Surrogate-model predictions

crystal	functional	work of separation (WoS) [J m⁻²]
Cu<sub>2</sub>SnTe<sub>3</sub>(010) (Imm2) on MgPd(100) (Pm-3m)	estimated r2SCAN+rVV10	1.71